# Learned estimates of DFT results for known or invented materials (not simulated directly)

crystal, symmetry, system, method, result
K₃Pr₃Se₄S₂, I4₁/a, -, ML-r2SCAN+rVV10, electron effective mass 0.64 electron masses
PbSnTe₂, P4/mmm, "Sn vacancy diffusion, ion charge: 2, path: the easiest", ML-HSE06 on a learned potential's paths, migration barrier 1.35 eV
Re₄SiN₂, Cmcm, "Si–Re antisite pair, charge: 0", ML-r²SCAN, energy to exchange two nearby atoms 2.77 eV
(101̄)-oriented BaAgAuZn surface, Pm, -, ML-r²SCAN, surface energy 0.66 J/m²